Estimates, from a fitted model

ML-estimated thermal conductivity k [W/(m K)]
Cu0.5225Mn0.0275Ag0.4GaTe2 2.16
Ba3Ho2Zn5O11 1.96
LiY0.77Lu0.23F4 4.44
Cd0.89SeHg0.11 2.06
RbAg2Br3 0.239
Mg0.09Ni0.91O 14.4
SrO3 1.72
Lu3AlTe6 1.00